Estimates for ideal, clean interfaces

According to ML-r²SCAN+rVV10, Sn (100) deposited on rutile-structured OsO<sub>2</sub> (101) (remark: this method has passed no lab check, and failed one on pairs that react) has a work of separation of 1.3 J m-2.
According to ML-r²SCAN+rVV10, an IrGe<sub>4</sub> (10-11)/Zr (10-10) stack has a work of separation of 3.5 J m-2.
According to ML-r²SCAN+rVV10, a MgAl<sub>2</sub>O<sub>4</sub> (100)/CsCl (100) stack has a work of separation of 1.2 J m-2.
According to ML-r²SCAN+rVV10, a VB (010)/Ba<sub>2</sub>Nb<sub>5</sub>O<sub>9</sub> (001) stack has a work of separation of 4.6 J m-2.
At the ML-r²SCAN+rVV10 level, Ce (111) deposited on MnP-structured PtSi (011) (remark: this method has passed no lab check, and failed one on pairs that react) shows a work of separation of 3.3 J m-2.
At the ML-r²SCAN+rVV10 level, a MnAl (201)/InTe (111) stack shows a work of separation of 1.6 J m-2.
At the ML-r²SCAN+rVV10 level, I4/mmm Bi2O2Te(101) on R-3m Sr2NI(0001) shows a work of separation of 0.2 J m-2.
At the ML-r²SCAN+rVV10 level, Fd-3m LaPt2(111) on P63/mmc Co(0001) shows a work of separation of 3.2 J m-2.